None of the values below was calculated or measured; each is a machine-learned estimate of what the named method would yield. Some random noise has been added.

In the estimated r2SCAN description of Cu(111) bonded to MoO2(100) with 7.3 atoms of Ti per square nanometre in between (remark: not checked against measurements), the interfacial work of separation is 1.6 J m⁻².
The interfacial work of separation (both surfaces relaxed, impurity retained by the one that binds it more strongly) that estimated r2SCAN assigns to the Y(0001)/Ta2C(01-11) interface with 1.17 ML of Cl (remark: not checked against measurements) is about 0.5 J m⁻².
This section concerns the interface between Cr(110) and CaF2(111) containing a sheet density of 1.2e15 N atoms per cm² (remark: this method failed a lab check: a work of adhesion's change between two substrates), whose work of adhesion (energy per area to part the interface into relaxed surfaces, leaving the impurity where the energy is lower) in estimated r2SCAN+rVV10 is about 0.42 J m⁻².
The entry for TiAl(101)/polar orthorhombic hafnia-structured ZrO2(210) with 3.4 atoms of Cl per square nanometre between film and substrate (remark: this method failed a lab check: a work of adhesion's change between two substrates) records the estimated r2SCAN+rVV10 relaxed adhesion energy (work per area to split the interface, minimized over which surface keeps the impurity) as about 0.55 J m⁻².
Note on an overlayer of Pd(111) on ZnO(11-20) with Cl at a coverage of 0.92 ML at the buried interface (remark: this method failed a lab check: a work of adhesion's change between two substrates): interfacial work of separation (both surfaces relaxed, impurity retained by the one that binds it more strongly) with estimated r2SCAN+rVV10 is 0.8 J m⁻².
According to estimated r2SCAN+rVV10, the relaxed work of separation for SnO(001) coated with Na(110), with P at 1.22 monolayer coverage at the boundary (remark: this method failed a lab check: a work of adhesion's change between two substrates) equals 0.2 J m⁻².
Q: What is the estimated r2SCAN work of separation (relaxed, with the impurity staying on whichever surface gives the lower energy) for Ni(111) on NiGe(210) with 0.58 ML of C where the two meet (remark: not checked against measurements)? A: 1.3 J m⁻².
The estimated r2SCAN+rVV10 functional places the work of separation after relaxation for Sn(100) on Ti-terminated Ti5Si3(0001) with S at an areal density of 9.1 nm^-2 trapped beneath the film (remark: this method has passed no lab check, and failed one on pairs that react) at 0.44 J m⁻².
Estimated work of separation for a film of Ni(001) on RuO2(100) with B at a coverage of 1/3 ML at the interface (remark: not checked against measurements) (estimated r2SCAN): about 2.1 J m⁻².
The short answer is that the estimated r2SCAN relaxed separation work for the Hf(0001)/CoSi(001) interface with 10.4 Mg atoms per square nanometre (remark: not checked against measurements) is 2.27 J m⁻².
